# Properties predicted by machine learning for materials that may not exist

hafnium zinc arsenide (Hf10Zn3As4) (R-3, #148) by ML-r²SCAN -> predicted band-gap energy (incl. SOC) 0.00 eV
potassium aluminum fluoride (K2AlF5) (Cmcm, #63) by ML-HSE06 -> predicted band-gap energy (incl. SOC) 8.83 eV
AgSn4Se2O (P2/m) by ML-r²SCAN+rVV10 -> predicted band-gap energy (incl. SOC) 0.00 eV
AsCa2SbZn (P21/m, #11) by ML-r²SCAN+rVV10 -> predicted band-gap energy (incl. SOC) 0.51 eV
AsBi2KO12Sr2Y2 (Ibca, #73) by ML-HSE06 -> predicted band-gap energy (incl. SOC) 2.61 eV
AsO7SSc (P-3, #147) by ML-HSE06 -> predicted band-gap energy (incl. SOC) 6.12 eV
La-Re compound LaRe2 (P63/mmc, #194) by ML-r²SCAN -> predicted band-gap energy (incl. SOC) 0.00 eV
francium lanthanum cerium sulfide (Fr3La2CeS6) (C2/m, #12) by ML-r²SCAN+rVV10 -> predicted band-gap energy (incl. SOC) 0.72 eV